Machine-learning estimates:

Crystal, Symmetry, System, Functional, Monoisotopic lattice thermal conductivity [W/(m·K)]
Na3 Po4 Rb1 S12, No. 2, T/K = 300, ML-r²SCAN+rVV10, 0.6